| Formula | Space group | Case | Theory | Remark | Result |
|---|---|---|---|---|---|
| GaN (101̄0)/TaRh₃ interface | - | - | ML-DFT-r2SCAN | - | energy per unit interface area 2.0 J/m^2 |
| β-Al₀.₂₅In₀.₂₅Ga₁.₅O₃/β-Al₁.₂₅In₀.₅Ga₀.₂₅O₃ heterostructure grown on β-In₀.₂₅Ga₁.₇₅O₃(001) | - | - | an ML model of a dielectric-dependent hybrid with spin–orbit coupling | this method failed a lab check | hole barrier from the first layer into the second layer 0.2 eV |
| Lu₂S | Pnma, #62 | - | ML-DFT-PBEsol | - | modulus of rigidity 41 GPa |
| NbAsO₄ | Cmm2, #35 | - | ML-r2SCAN+U and HSE06 | - | ε(0) 25 |
| PrAgZn2 | R-3m | (11-26) surface | ML-DFT-r2SCAN | - | E_vac − EF 3.4 eV |
| KCr4N5 | R-3m | - | ML-DFT-r2SCAN | - | estimated energy gap 0.0 eV |
| (021)-oriented CoZnCuF₆ surface | C2/c, #15 | from the bulk band edges | ML-DFT-r2SCAN | - | valence band maximum below the vacuum level 6.6 eV |
| Nb₄Mn₂Ti₂Si | Cm, #8 | - | ML-DFT-r2SCAN | - | electron-phonon resistivity at 300 K 96 μΩ-cm |